# Predictions of a model fitted to DFT for materials that may not exist (not simulated directly)

ML-r2SCAN+rVV10 predicts that RbCa3Al4Se8 [P1] has a formation energy of -1.46 eV per atom.
ML-DFT (r2SCAN) gives Na3CaAl5O10 [P-1] a formation energy of -2.97 eV per atom.
ML-DFT (r2SCAN) predicts that Sc2IrCu [Fm-3m] has a formation energy of -0.73 eV per atom.
ML-DFT (r2SCAN) gives TiNb5In4C5 [R-3m] a formation energy of -0.54 eV per atom.
ML-DFT (r2SCAN) predicts that BiPd4Zn5 [P4/mmm] has a formation energy of -0.39 eV per atom.
ML-DFT (r2SCAN) predicts that Cr4GaB4 [Pmmn] has a formation energy of -0.32 eV per atom.
ML-r2SCAN+rVV10 predicts that LaGaN2 [Pmmn] has a formation energy of -1.05 eV per atom.
ML-DFT (r2SCAN) predicts that La4V2InAl [R-3m] has a formation energy of -0.16 eV per atom.